Machine-learning estimates, not calculations

germanium-I, pair made of vanadium at an interstitial site and a single vacancy by surrogate HSE06 (remark: shallow levels aren't counted) -> transition level above valence band (+1/-1) 0.09 eV
zinc-blende Si$_{0.5}$Ge$_{0.5}$ (space group F-43m, #216), pair made of a Sb-for-Si substitution and a Bi-for-Ge substitution, compositionally ordered alloy by ML-predicted HSE06 (remark: shallow levels aren't counted) -> transition level above valence band (+2/+1) 0.79 eV
quartz (silicon(IV) oxide) (space group P3$_{2}$21, #154), pair made of Fe at an interstitial site and an As-for-O substitution by surrogate HSE06 (remark: shallow levels aren't counted) -> transition level above valence band (+1/0) 3.75 eV
wurtzite beryllium monoxide, migration of the La interstitial, 3+ charge state by ML-HSE06 -> migration barrier 2.56 eV
rhombohedral lanthanum aluminium oxide, migration of the N interstitial, 5+ charge state by ML-estimated HSE06 -> migration barrier 2.26 eV
w-aluminium nitride, pair made of Na at an interstitial site and a Se-for-N substitution by surrogate HSE06 -> binding energy (positive if they attract) (Se_N(0) + Na_i(+1) → Se_N–Na_i(+1)) 0.29 eV
zinc-blende gallium monoarsenide, pair made of Fe at an interstitial site and a Na-for-Ga substitution by ML-estimated HSE06 -> binding energy (positive if they attract) (Na_Ga(-1) + Fe_i(+1) → Na_Ga–Fe_i(0)) 0.91 eV
orthorhombic hafnium(IV) oxide (HfO$_{2}$) (space group Pca2$_{1}$, #29), pair made of a vacancy on the Hf sublattice and a B-for-Hf substitution by ML-predicted HSE06 -> binding energy (positive if they attract) (between neutral defects) 1.37 eV
diamond cubic elemental silicon (space group Fd-3m, #227), pair made of Ni at an interstitial site and S at a substitutional site by surrogate HSE06 (remark: shallow levels aren't counted) -> transition level above valence band (+2/+1) 0.39 eV
4H-carborundum, pair made of a vacancy on the Si sublattice and a Pd-for-Si substitution by ML-HSE06 -> binding energy (positive if they attract) (Pd_Si(-2) + v_Si(-2) → Pd_Si–v_Si(-4)) -0.8 eV
rutile germanium(IV) oxide (space group P4$_{2}$/mnm, #136), pair made of a S-for-O substitution and a La-for-Ge substitution by ML-estimated HSE06 -> binding energy (positive if they attract) (Fermi level at the conduction band's bottom) 0.15 eV
A-type lanthanum sesquioxide, pair made of Cl at an interstitial site and a Sc-for-La substitution by ML-HSE06 -> binding energy (positive if they attract) (Sc_La(0) + Cl_i(+1) → Sc_La–Cl_i(+1)) 0.54 eV
c-diindium trioxide, pair made of Co at an interstitial site and a Mo-for-In substitution by estimated HSE06 -> binding energy (positive if they attract) (between neutral defects) -0.09 eV
alpha-aluminum(III) oxide (space group R-3c, #167), pair made of a Se-for-O substitution and a Nb-for-Al substitution by ML-HSE06 -> binding energy (positive if they attract) (Nb_Al(+2) + Se_O(+1) → Nb_Al–Se_O(+3)) -0.5 eV
zinc-blende InP (space group F-43m), Hf on In's site next to O on P's site by surrogate HSE06 -> binding energy (positive if they attract) (Hf_In(+1) + O_P(0) + e⁻ → Hf_In–O_P(0)) 0.63 eV
monoclinic ordered Hf$_{0.5}$Zr$_{0.5}$O$_{2}$ (space group Pc, #7), pair made of N at an interstitial site and a B-for-Hf substitution, compositionally ordered alloy by ML-HSE06 (remark: shallow levels aren't counted) -> transition level above valence band (+4/+2) 1.3 eV